A machine-learned model estimated all of the following values to approximate the stated functional; they are not calculations or measurements. Some random noise has been added.

If estimated HSE06 is used for the Mg-Si pair (Mg_Cu–Si_Cu) in cuprite cuprous oxide, the resulting binding energy (positive means attraction) for neutral pair from neutral constituents is 2.0 eV.
Property: binding energy of the complex for neutral pair from neutral constituents (energy cost of separating the pair); system: Ga on In's site next to interstitial Fe in bixbyite In2O3 (Ia-3); estimated HSE06 value: 0.8 eV.
Going by estimated HSE06, the E_bind (neutral defects, > 0 is attractive) for interstitial Ni next to interstitial Sc in zinc-blende ZnSe (F-43m) should be about 1.4 eV.
Result for a vacancy–F defect pair (V_Ga–F_As) in gallium arsenide, estimated HSE06 level, binding energy Eb for neutral defects (energy cost of separating the pair): 2.9 eV.
[estimated HSE06] The pair binding strength (energy by which the neutral pair lies below its separate neutral constituents) for the first-neighbour pair formed by one palladium atom in place of a host Mo atom and an extra platinum atom on the monolayer in MoS2 monolayer is 3.0 eV.
The entry for an added titanium atom on top of the layer immediately neighbouring one hydrogen atom in place of a host S atom in WS2 monolayer (remark: all defects neutral) records the estimated HSE06 defect-defect binding energy as 3.1 eV.
If estimated HSE06 is used for Sb on Si's site next to interstitial Cr in ZrSiO4 (I41/amd), the resulting binding energy of the complex (isolated defects minus complex) for neutral pair from neutral constituents is 0.85 eV.
We report the estimated HSE06 E_bind (energy released on pairing) for neutral pair from neutral constituents for B on Ga's site next to interstitial Ag in zinc-blende GaAs (F-43m) as 0.1 eV.
Here the binding energy (positive if they attract) (between neutral defects) for a Co atom occupying a Zr lattice site adjacent to interstitial Al in baddeleyite (ZrO2) is given by estimated HSE06 as about 6.1 eV.
Note that the estimated HSE06 binding energy (positive if they attract) (between neutral defects) for the ruthenium-phosphorus pair (Ru_i–P_O) in cubic Sc2O3 is 3.23 eV.
Result for Zn on B's site next to interstitial B in BN (F-43m), estimated HSE06 level, E_bind for neutral defects (isolated defects minus complex): 3.8 eV.
Estimated HSE06 | Ca on Si's site next to Re on Si's site in beta-Si3N4 (P63/m) | pairing energy (isolated defects minus complex) for neutral defects | about 3.6 eV
The binding energy (positive if they attract) (between neutral defects) obtained with estimated HSE06 for Ni on Ga's site next to interstitial N in zinc-blende GaSb (F-43m) is 0.9 eV.
As for a Si vacancy neighboring a Co interstitial defect in hafnon (hafnium silicate), the binding energy (positive if they attract) (between neutral defects) with estimated HSE06 comes out at 10.16 eV.
This section concerns the nearest-neighbour pair of an extra hafnium atom on the monolayer and zirconium occupying one Mo site in MoSe2 monolayer, whose complex binding energy (sum of the two neutral formation energies minus that of the neutral pair) in estimated HSE06 is 0.8 eV.
